Learned estimates of DFT results for materials that may not exist (not first-principles results)

According to an ML model of a learned potential, a-V28Ir18As9S45 (at.%) has a volumetric mass density of 4.53 g/cm³.

At the ML model of a learned potential level, amorphous La51Si43Sc6 oxide shows a volumetric mass density of 4.71 g/cm³.

At the ML model of a learned potential level, a-(SiO2)0.718(Sc2O3)0.224(Y2O3)0.058 shows a volumetric mass density of 3.00 g/cm³.

At the ML model of a learned potential level, a-(SrO)0.36(MgO)0.35(SiO2)0.29 shows a volumetric mass density of 3.51 g/cm³.

According to an ML model of a learned potential, a-Ge20Sb25S55 (at.%) has a volumetric mass density of 3.71 g/cm³.

At the ML model of a learned potential level, amorphous Ga21Sb8N71 shows a volumetric mass density of 4.15 g/cm³.

At the ML model of a learned potential level, amorphous Ge31Si57Se12 shows a volumetric mass density of 4.03 g/cm³.

According to an ML model of a learned potential, a-Si0.68Ta0.32O1.82N0.23 has a volumetric mass density of 3.90 g/cm³.

At the ML model of a learned potential level, amorphous Al87La8Si5 oxide shows a volumetric mass density of 3.29 g/cm³.

At the ML model of a learned potential level, amorphous As50Y42Ti8 oxynitride with 12% N shows a volumetric mass density of 4.58 g/cm³.

At the ML model of a learned potential level, amorphous Si51La49 oxide shows a volumetric mass density of 4.50 g/cm³.

At the ML model of a learned potential level, a-(SiO2)0.795(Al2O3)0.108(Ta2O5)0.096 shows a volumetric mass density of 3.04 g/cm³.